Approximate values from a learned model for real and hypothetical materials (not simulated directly)

ML-r²SCAN+rVV10 with HSE06 band edges gives the zirconium dihydride (112)/barium metasilicate (001) interface (remark: this method failed a lab check) an electron barrier of 0.98 eV. ML-r²SCAN+rVV10 with HSE06 band edges gives Pnma Ni3B(001) on P63mc CdS(11-20) (remark: this method failed a lab check) an electron barrier of 0.15 eV. ML-r²SCAN+rVV10 with HSE06 band edges predicts that the lutetium(10-10)/beryllium telluride (110) interface (remark: this method failed a lab check) has an electron barrier of 0.97 eV. ML-r²SCAN+rVV10 with HSE06 band edges gives the iron palladium (001)/Al₂AsP(001) [P-4m2] [zincblende (100)] interface (remark: this method failed a lab check) an electron barrier of 0.75 eV.